Estimates, from a fitted model

Columns: ML-estimated band gap energy [eV]; ML-estimated energy of formation [eV/at.]; ML-estimated polycrystalline shear modulus [GPa]; ML-estimated Debye characteristic temperature [K]; ML-estimated thermal conductivity [W/(m K)]
NiHI is 2.23, -0.21, 13, 178, 4.0
ZnHg$_3$(SeBr$_2$)$_2$ is 2.17, -0.65, 9, 124, 0.35
Cs$_2$ScAgCl$_6$ is 4.58, -2.13, 13, 188, 0.53
Ba$_{0.96}$Sr$_{0.04}$HBr is 4.38, -1.71, 18, 213, 1.3
Na$_2$Si$_2$Hg$_3$Se$_8$ is 2.27, -0.60, 12, 155, 0.49
Cr$_3$FeBr$_{11}$ is 1.77, -0.94, 10, 159, 1.1
RbSrPSe$_4$ is 2.75, -1.17, 10, 168, 0.9
Cu$_6$SiWS$_8$ is 2.00, -0.52, 27, 285, 2.0
CsSb$_2$O$_6$ is 3.01, -1.74, 53, 348, 4.4
Cs$_4$SiS$_4$ (Pnma) is 3.62, -1.42, 7.0, 142, 0.51
LiCdAs is 0.60, -0.55, 34, 299, 4.4
K$_2$TeBr$_3$I$_3$ is 1.58, -0.95, 6.4, 123, 0.48
KBaAsO$_4$ (Pnma) is 5.44, -2.42, 26, 313, 1.8
Ge$_{1.09}$Sn$_{0.91}$Sb$_2$Te$_5$ is 0.44, -0.21, 18, 174, 0.52
C$_{0.2}$S$_{0.8}$ is 2.94, 0.11, 6.0, 208, 3.0
Sm3Li3N4 is 1.72, -1.23, 64, 410, 3.5
PbNi(PO$_3$)$_4$ (P1) is 4.54, -2.18, 37, 414, 2.0
CsAsOF$_4$ is 6.03, -2.46, 9, 185, 0.9
Rb$_2$ZnTe$_8$Ge$_3$ is 1.08, -0.46, 9, 144, 0.64
KGdZnTe3 is 1.98, -1.22, 13, 160, 0.9
SrB$_2$S$_{3.9}$Te$_{0.1}$ is 3.34, -1.08, 19, 302, 2.0
Al$_{1.02}$In$_{1.96}$Ga$_{1.02}$As$_{2.8}$P$_{1.2}$ is 1.55, -0.43, 37, 307, 4.4
NdCuSeO is 2.65, -2.16, 37, 274, 2.2
Nb$_2$SiSe$_4$ (P2$_1$/c) is 0.67, -0.93, 41, 269, 1.8